Machine-learning estimates, not calculations

1. Fm-3m VH2(110) on P6/mmm LaCu2(10-10): ML-estimated r²SCAN+rVV10 work of separation 2.6 J/m²